Surrogate-model predictions for materials that may not exist (not simulated directly):

[ML-r2SCAN] Pt5Ge in No. 65 (remark: probably metallic, and in good metals electrons carry most of the heat): minimum phonon thermal conductivity = 0.625 W m⁻¹ K⁻¹